Values estimated by a neural network for real and hypothetical materials (not calculations):

MgSc4TiGaNi7 (space group Pm) by ML-r2SCAN meta-GGA → mean field temperature 47 K
Y9MnFe2O18 (space group P-1, No. 2) by ML-r2SCAN meta-GGA → mean field temperature 275 K
Si10H8MnO6 (space group C2/c, No. 15) by ML-r²SCAN+rVV10 → mean field temperature 23.3 K
RhIr2Pt5 (space group Fmmm, No. 69) by ML-r2SCAN meta-GGA → mean field temperature 123 K